Output of a DFT surrogate for possibly hypothetical materials (not first-principles results)

- LaBiO2Cl2 (P4mm): ML-r2SCAN bulk modulus 66 GPa
- cubic KMgF3(100)/ferroelectric orthorhombic ZrO2(100) stack: ML-r²SCAN+rVV10 (remark: this method failed a lab check) work of separation 1.16 J/m²
- I41/a SrZnF4(112) on P63/mmc WSe2(0001): ML-r²SCAN+rVV10 (remark: this method failed a lab check) work of separation 0.28 J/m²
- Sc3ZnN (Cmcm): ML-r2SCAN bulk modulus 101 GPa
- CaYAu2 (I4/mmm): ML-r2SCAN estimated band gap 0.00 eV
- TlAgHfS3 (P21/m), temperature: 300: ML-r2SCAN mean lattice thermal conductivity with one isotope of each element at 300 K by the Boltzmann equation in r2SCAN 0.76 W/(m K)
- NaNd2AgO4 (R-3m): ML-HSE06 (remark: 4f levels left out) estimated band gap 4.12 eV
- Cu2FeAl (P4/mmm): ML-r2SCAN plasma frequency 3.78 eV